We used a machine-learned model to estimate what the named method would give for every value below; these are not calculations or measurements. Some random noise has been added.

Method: surrogate r2SCAN; property: work of separation (relaxed separated slabs minus the joined interface, per unit area, with the impurity on its preferred side); structure: Cr(110) in contact with Zr-ended orthorhombic perovskite-type SrZrO3(101) across an interface containing 3.0e14 atoms/cm² of B (remark: not checked against measurements); value: 1.8 J/m².
Surrogate r2SCAN+rVV10 predicts the work of separation (relaxed separated slabs minus the joined interface, per unit area, with the impurity on its preferred side) for Bi(0001) in contact with V-ended VB2(0001) (aluminium diboride structure) across an interface containing Cl at a dose of 8.9e14 cm^-2 (remark: this method has passed no lab check, and failed one on pairs that react) to be 0.53 J/m².
With the surrogate r2SCAN functional, the relaxed separation work for the In(101)/Nb-ended Nb2AlC(0001) (211 MAX structure) boundary decorated with 4.0 C atoms per square nanometre (remark: not checked against measurements) works out to 2.0 J/m2.
The surrogate r2SCAN+rVV10 data give the separation energy per unit area (after relaxation, impurity kept on the side that minimizes the energy) for the Ru(0001)-on-LiTaO3(10-10) (lithium niobate structure) interface carrying B impurities at 1.1e15 cm⁻² (remark: this method failed a lab check: a work of adhesion's change between two substrates) as 2.0 J/m2.
